# Properties predicted by machine learning for known or invented materials (not calculations)

Calculations on amorphous strontium zirconium germanium oxide (Zr/(Sr+Zr+Ge) = 0.4, Ge/(Sr+Zr+Ge) = 0.09) with ML-r²SCAN+rVV10 (remark: a learned potential made the glass) yield a mass density of 4.7 g/cm³.
Calculations on the LaScO3(001) (orthorhombic perovskite structure)–Sr(111) interface with ML-r²SCAN+rVV10 with HSE06 band edges yield a Schottky barrier Φ_n of 1.3 eV.
With ML-r2SCAN, we obtain for SrGaAu4 in F-43m a plasma energy ħω_p of 4.7 eV.
With ML-r2SCAN, we obtain for WRe6Pt in P-6m2 a formation energy of 0.0 eV atom⁻¹.
Calculations on Ba2CuSi4NiO12 in C2/c (at 300 K) with ML-r²SCAN+U yield a κ_lat without phonon-isotope scattering of 2.4 W m⁻¹ K⁻¹.
With ML-r²SCAN with HSE06 band edges, we obtain for the O_Sb defect in DyPtSb in F-43m (remark: further charges may be stable; 4f levels left out) a (0/+) CTL above the VBM of 0.0 eV.
Calculations on Sr2BiO5 in C2 with ML-r2SCAN yield a bulk elastic modulus of 73 GPa.
Calculations on the dilute limit of Ta doping in Al in Fm-3m with ML-r2SCAN yield a heat of solution with respect to the pure elemental solute of -0.7 eV.